# Surrogate-model predictions for known or invented materials (not first-principles results)

compound, space group, case, theory, remark, result
KNpO2(NO3)3, "C2/c, no. 15", -, ML-r²SCAN, -, shear modulus 6.0 GPa
silver bismuth tungstate, "C2/c, no. 15", -, ML-r2SCAN+U, without LO-TO splitting, top optical phonon 918 cm-1
interface of In0.25Ga0.75As0.3125Sb0.6875 with magnesium selenide (substrate: InAs(001)), -, -, ML-HSE06 + SOC, this method failed a lab check, hole barrier from the first layer into the second 2.19 eV
USb2Au2O8, "Fm-3m, no. 225", -, ML-r²SCAN, -, phonon-limited resistivity at 300 K 65 μΩ cm
In6BO12, "R-3, no. 148", (10-10)-oriented surface, ML-r²SCAN, -, work function 6.43 eV
Zr2TcTl intermetallic, "Fm-3m, no. 225", -, ML-r²SCAN, -, plasma frequency 3.63 eV
NiTeO4, "P2/m, no. 10", (111)-oriented surface, ML-r2SCAN+U, -, surface energy 0.95 J/m2
Hf6NbAl5 intermetallic, "Cmmm, no. 65", -, ML-r²SCAN, -, energy of formation -0.33 eV/atom